{"formula": "Hf3NbZn8", "sg": "C2/m, #12", "xc": "ML-r2SCAN", "plasma frequency [eV]": 3.1}
{"formula": "Dy5Ru2Te2", "sg": "Cmce, #64", "xc": "ML-r2SCAN+D4", "bulk modulus [GPa]": 66}
{"formula": "ML Bi2Te3/Zn(0001)", "xc": "ML-r2SCAN+rVV10 with HSE06 band edges", "remark": "this method failed a lab check", "electron barrier [eV]": -0.7}
{"formula": "Cd3In2Ni3AgSn6", "sg": "P-4", "xc": "ML-r2SCAN+rVV10", "predicted band gap [eV]": 0.0}
{"formula": "Pnma BaBr2(001) on Pnma BiCuS2(001)", "xc": "ML-r2SCAN+rVV10", "remark": "this method failed a lab check", "work of separation [J/m²]": 0.4}
{"formula": "SnMo2O8", "sg": "C2, #5", "case": "temperature: 300", "xc": "ML-r2SCAN+rVV10", "mean lattice thermal conductivity with one isotope of each element at 300 K by the Boltzmann equation in r2SCAN [W/(m K)]": 5}
{"formula": "Al0.5In0.5As/In0.1875Al0.5625Ga0.25As0.875Sb0.125 grown on CdSe(110)", "xc": "ML-HSE06+SOC", "remark": "this method failed a lab check", "hole barrier from the first layer into the second [eV]": -0.2}
{"formula": "C", "sg": "P6_3/mmc, #194", "case": "single zinc impurity atom", "xc": "ML-r2SCAN+rVV10", "heat of solution from its element [eV]": 7.0}